* ZrTa$_{12}$ (Imm2): ML-r2SCAN meta-GGA second-order elastic constant C$_{11}$ 279 GPa
* Cu$_{2}$Ga$_{3}$Zn (P$\bar{4}$m2): ML-r2SCAN meta-GGA second-order elastic constant C$_{11}$ 144 GPa
* MgMnTiS$_{4}$ (Imma): ML-r2SCAN meta-GGA second-order elastic constant C$_{11}$ 119 GPa
* CsNi$_{3}$ (P6$_{3}$/mmc): ML-r2SCAN meta-GGA second-order elastic constant C$_{11}$ 116 GPa
* BaFe$_{4}$B$_{2}$Pt$_{8}$ (P$\bar{4}$m2): ML-r2SCAN meta-GGA second-order elastic constant C$_{11}$ 262 GPa
* TiVRh$_{6}$ (P4/mmm): ML-r2SCAN meta-GGA second-order elastic constant C$_{11}$ 464 GPa
* Ce$_{2}$Mg$_{2}$Zn$_{3}$Au$_{2}$ (P4/nmm): ML-r2SCAN meta-GGA second-order elastic constant C$_{11}$ 95 GPa
* Sc$_{5}$Pt$_{6}$Zn (Immm): ML-r2SCAN meta-GGA second-order elastic constant C$_{11}$ 200 GPa